Machine-learning estimates

[ML-r²SCAN+rVV10] Cd (0001) coating on rock salt-structured ScN (001) (remark: this method failed a lab check): W_sep = 0.83 J/m2